Machine-learning estimates, not calculations

crystal, case, method, migration barrier [eV]
monoclinic zirconium oxide, "diffusion of the Ca_{Zr}-V_{Zr} complex, q=-6", ML-predicted r²SCAN, 2.49